The numbers that follow are not calculations or measurements: all are machine-learned estimates of what the specified method would give. Some random noise has been added.

The film-substrate work of separation (including relaxation, with the impurity remaining on the surface where it is more stable) obtained with estimated r2SCAN for YVO₄(100) covered first with 7.9 atoms of Cl per square nanometre and then with Re(0001) (remark: not checked against measurements) is about 0.01 J/m^2.
As for substitutional As on the Zr site paired with interstitial Pd in monoclinic O$_{2}$Zr, the binding energy (positive if they attract) (between neutral defects) with estimated HSE06 comes out at 2.1 eV.
Applied to a Br atom occupying an O lattice site paired with a Cr atom occupying a Be lattice site (Br_O–Cr_Be) in bromellite (BeO), estimated HSE06 gives the binding energy Eb (neutral defects, > 0 is attractive) as 0.0 eV.
Question: For the defect in Ge made by adding W at an interstitial site to a single B4V defect, what is the capture energy (drop in energy on adding one neutral interstitial to the neutral cluster) in estimated HSE06? Answer: 4.8 eV.
For the film-substrate work of separation (including relaxation, with the impurity remaining on the surface where it is more stable) for NaCl(110) covered first with 2/3 ML of C and then with Mo(110) (remark: this method failed a lab check: a work of adhesion's change between two substrates), the estimated r2SCAN+rVV10 value is 0.38 J/m^2.
The estimated HSE06 prediction for the binding energy (positive if they attract) (between neutral defects) of Pt on Ge's site next to Ta on Ge's site in zinc-blende SiGe (F-43m, an ordered alloy) is 1.7 eV.
What does estimated r2SCAN give for the segregation energy (negative when the best interface site is more stable than a site inside the semiconductor) of a single Na interstitial placed at the YGe-on-SiGe(001) interface (remark: an idealized interface)? -0.9 eV.
For the interstitial binding energy (relative to the existing neutral cluster and a distant neutral interstitial, positive if bound) for the Pd interstitial held at a vacancy with three P on neighbouring lattice sites in Ge, the estimated HSE06 value is 3.0 eV.
For a system consisting of the Cu_Ge–Br_Ge pair in diamond-cubic germanium (Fd-3m), the estimated HSE06 binding energy (positive if they attract) (between neutral defects) is 2.0 eV.
Next is a single F interstitial where Hf₅Ge₃ meets SiGe(110) (remark: an idealized interface), where estimated r2SCAN puts the interface segregation energy (lowest-energy interface site minus semiconductor bulk site) at about -1.6 eV.
